Estimated by a model fitted to DFT

- CaF2, Cr atom at an interstitial site in charge state +1, fluorite-type: estimated r2SCAN activation energy for migration 1.9 eV
- zinc-blende ZnSe, Be_Zn substitution next to substitutional indium on the zinc sublattice: ML-predicted HSE06 stabilization energy of the pair in Be_Zn(0) + In_Zn(+1) → Be_Zn–In_Zn(+1) 0.1 eV
- zinc-blende AlAs, complex of substitutional Be on the Al sublattice and Cu substituting for Al: ML-predicted HSE06 (remark: shallow levels aren't counted) 0/-1 thermodynamic level (from VBM) 0.1 eV
- MgO (space group Fm-3m), substitutional Be on the Mg site as a nearest neighbour of the Ag-on-Mg substitution: ML-HSE06 binding energy (Fermi level at the conduction band's bottom) 0.14 eV
- wurtzite ZnO (space group P63mc), Re_Zn-Sc_Zn complex: surrogate HSE06 binding energy of the pair in charge state +3 -0.81 eV
- β-SiC, B replacing a Si atom next to a Bi atom occupying a C site: estimated HSE06 (remark: shallow levels aren't counted) location of ε(+1/0) above the valence band edge 0.78 eV
- monoclinic HfO2, Ag on the Hf site next to a Cu_i interstitial: ML-estimated HSE06 binding energy (positive if they attract) (Ag_Hf(-2) + Cu_i(+2) → Ag_Hf–Cu_i(0)) 2.05 eV
- Si3N4 (space group P63/m), interstitial Br atoms [+3], β-phase: ML-predicted r2SCAN kinetic barrier to long-range diffusion 0.46 eV
- 2H-MoS2 (space group P63/mmc), C interstitial paired with interstitial H: ML-estimated HSE06 (remark: shallow levels aren't counted) 0/-1 level, VBM-referenced 1.2 eV
- WSe2, Br atom at an interstitial site in the -1 charge state, bulk 2H: ML-r2SCAN migration energy 1.26 eV
- monoclinic ZrO2, complex of a S_O substitution and a N_i interstitial: surrogate HSE06 fixed-charge binding energy for S_O(+2) + N_i(+3) → S_O–N_i(+5) 0.42 eV
- diamond cubic Si (space group Fd-3m), Bi_Si substitutional defect with an extra Fe atom between lattice sites as its nearest neighbour: estimated HSE06 binding energy (attraction positive) for Bi_Si(0) + Fe_i(0) → Bi_Si–Fe_i(0) 0.09 eV
- germanium, K_i interstitial beside Ti at a Ge site: surrogate HSE06 binding energy with the Fermi level at mid-gap 0.17 eV
- anatase TiO2, nearest-neighbour configuration of substitutional Cl on the O site and a vacancy left by a missing Ti atom: ML-estimated HSE06 pair binding energy at total charge -3 1.45 eV
- wurtzite AlN, Zr_Al substitution beside W substituting for Al: surrogate HSE06 (remark: shallow levels aren't counted) transition level above valence band (+4/+3) 0.96 eV
- GaP, Mn_int, q = +2, zinc-blende: ML-estimated r2SCAN migration barrier 0.9 eV
- zinc-blende GaSb, complex of Si at a Ga site and a Ta atom occupying a Ga site: estimated HSE06 binding energy (positive if they attract) (between neutral defects) 0.04 eV
- zinc-blende InP, nearest-neighbor pair of Zn substituting for In and C on the In site: ML-predicted HSE06 binding energy with pair and constituents neutral 1.68 eV
- β-Ga2O3, 1NN complex of one Hf atom in place of a host Ga atom with a single Na interstitial: ML-predicted HSE06 binding energy (Fermi level at the host's own trapped hole's level) -0.34 eV
- alpha-quartz GeO2 (space group P3121), Ba_Ge-Si_Ge complex: ML-HSE06 fixed-charge binding energy (q = +2) 0.66 eV
- LiTaO3 (space group R3c), Mn(i) [+3], rhombohedral: ML-predicted HSE06 migration enthalpy 1.58 eV
- wurtzite GaN (space group P63mc), Be_i-Co_i complex: ML-HSE06 energy released by the reaction Be_i(+2) + Co_i(+2) → Be_i–Co_i(+4) -1.44 eV
- hafnon (HfSiO4), nearest-neighbor pair of an Y_Si substitution and Re replacing a Si atom: ML-estimated HSE06 binding energy with pair and constituents neutral 3.73 eV
- zinc-blende SiGe, 1NN complex of an interstitial Li atom with B at a site normally held by Ge, an ordered alloy: surrogate HSE06 neutral complex dissociation energy 1.39 eV
- GaAs (space group F-43m), Fe(Ga) diffusing via V(Ga) carrying total charge -5, zinc-blende: surrogate HSE06 migration enthalpy 1.96 eV
- CuAu-type InGaAs2, Mo_Ga-Y_Ga pair, an ordered alloy: ML-HSE06 pair binding energy (Mo_Ga(+1) + Y_Ga(0) → Mo_Ga–Y_Ga(+1)) 0.03 eV
- alpha-Al2O3 (space group R-3c), F_O-O_i pair: surrogate HSE06 (remark: shallow levels aren't counted) thermodynamic charge transition level (+2/+1) from the valence band 0.74 eV
- hexagonal La2O3, Na on La's site next to Y on La's site: surrogate HSE06 binding energy (positive if they attract) (between neutral defects) 0.35 eV
- bcc Mo, P on the Mo site paired with a Mo vacancy: estimated r2SCAN hopping barrier for long-range diffusion 1.44 eV
- zircon, ZrSiO4, lanthanum at a zirconium site beside gallium substituting for zirconium: surrogate HSE06 charge-conserving binding energy for Ga_Zr(0) + La_Zr(-1) → Ga_Zr–La_Zr(-1) 0.46 eV
- h-BN (space group P63/mmc), complex of Cl in place of one N atom and a vacant B site: ML-HSE06 (remark: shallow levels aren't counted) transition level above valence band (0/-1) 3 eV
- Si2N2O, -2 state of the He interstitial, orthorhombic: ML-predicted r2SCAN energy barrier for diffusion (excluding formation) 0.82 eV